## trigonal Ra$_3$SrGe$_2$O$_8$ in No. 164
ML-r2SCAN shifted to the HSE06 gap results
coefficient of direct absorption for 589 nm light: 0.0 per μm

## rhombohedral IrSeBr in No. 160, T = 300 K
ML-r2SCAN+rVV10 results
lattice thermal diffusivity α$_L$: 10.4 mm²/s

## YMgCrS4 in Imma
ML-r2SCAN shifted to the HSE06 gap results
direct-transition absorption onset at α = 10 × 10⁴ cm⁻¹: 3.15 eV

## Cmc21 Gd3GaO6(110) on R-3m Ca2PI(10-14)
ML-r2SCAN+rVV10 with HSE06 band edges results
remark: 4f levels left out
conduction band discontinuity ΔE$_c$ (positive if higher in Gd$_3$GaO$_6$): 0.36 eV